# Surrogate-model predictions for real and hypothetical materials (not simulated directly)

formula	symmetry	method	estimated band gap [eV]
Li4V7O12	Cm	ML-r²SCAN+U	0.5
triclinic Ca₃Y₃Si₈Rh₈	#1	ML-r2SCAN	0.0
monoclinic Be₂Sn₂SbP₃	#5	ML-r²SCAN+rVV10	0.7
monoclinic RhPSe₃	#12	ML-r²SCAN+rVV10	0.5